Predictions of a model fitted to DFT for real and hypothetical materials (not simulated directly)

When HgO₆PbSi₂ (Amm2, no. 38) is calculated with ML-PBEsol, the predicted least direct gap is 2.75 eV.